Surrogate-model predictions

surrogate HSE gives a Sn–Y defect pair (Sn_B–Y_B) in zinc-blende BN (remark: shallow levels aren't counted) a charge-state transition level (1-/1+) under the CBM of 0.82 eV.
ML-HSE predicts that a C–Na defect pair (C_Si–Na_Si) in β-Si₃N₄ has a binding energy E_b (energy released on pairing) for C_Si[0] + Na_Si[3-] ⇌ (C_Si-Na_Si)[3-] of 1.15 eV.
ML-estimated HSE gives C on O's site next to interstitial Cu in α-Al2O3 [R-3c] a binding energy E_b (energy released on pairing) for C_O[2-] + Cuᵢ[1-] ⇌ (C_O-Cuᵢ)[3-] of 0.75 eV.
ML-predicted HSE gives Sn migration by the interstitial mechanism in ZnS [F-43m] (zinc-blende, charge +2) a migration barrier of 1.03 eV.